About these data: all values are estimated by a machine-learned model of the named method and are neither calculated nor measured. Some random noise has been added.

Using estimated HSE06, we find that the association energy for neutral pair from neutral constituents (energy cost of separating the pair) for a substitutional Li atom neighboring a substitutional Al atom (Li_Ge–Al_Ge) in Ge is 0.58 eV.
For the impurity-modified work of separation for Ru(0001) deposited over B at a dose of 1.3e15 cm^-2 on C-terminated W2C(110) (ζ-Fe2N structure) (remark: this method has passed no lab check, and failed one on pairs that react), the estimated r²SCAN+rVV10 value is about 4.09 J/m^2.
Here the interfacial work of separation (both surfaces relaxed, impurity retained by the one that binds it more strongly) for an interface holding 1.2e15 atoms/cm² of O between Pd(111) and ZrO2(110) (polar orthorhombic hafnia structure) (remark: this method failed a lab check: a work of adhesion's change between two substrates) is given by estimated r²SCAN+rVV10 as about 1.1 J/m^2.
We report the estimated r²SCAN+rVV10 impurity-modified work of separation for Ta(110) on ZrO2-terminated BaZrO3(001) (cubic perovskite structure) with F at a dose of 5.7e14 cm^-2 between them (remark: this method failed a lab check: a work of adhesion's change between two substrates) as 1.3 J/m^2.
If you need the binding energy (positive if they attract) (between neutral defects) for a pair made of a Ge-for-Zn substitution and a Ba-for-Zn substitution in zinc monoselenide (ZnSe), estimated HSE06 gives 0.9 eV.
When the Sc interstitial placed at the Ta (bcc)-on-Ge(110) interface (remark: an idealized interface) is treated with estimated r2SCAN, the interfacial dopant segregation energy is about -2.9 eV.
Checked the estimated HSE06 complex binding energy (neutral defects, positive means attraction) for a vacancy of Si next to Ag on Si's site in diamond cubic Si (Fd-3m) and got 2.35 eV.
This section concerns a single Fe interstitial added to a monovacancy with three Bi substituted in its first shell in α-germanium, whose trap binding energy (last interstitial only, all species neutral, positive if trapped) in estimated HSE06 is about 0.8 eV.
